# Output of a DFT surrogate (not simulated directly)

With ML-r2SCAN, we obtain for a (001)-oriented surface of CdZr2O5 (cadmium zirconium oxide) in Pbam, orthorhombic a surface energy of 1.11 J/m².